Rough figures, taken from calculations and perturbed at random

cubic diamond (C), Si on C's site next to a vacancy of C / approximate HSE06 / binding energy (positive if they attract) (Si_C(0) + v_C(0) → Si_C–v_C(0)) 4.94 eV
monoclinic HfO2, complex of C substituting for O and Mg at a Hf site / approximate HSE06 / E_B (neutral) 5.2 eV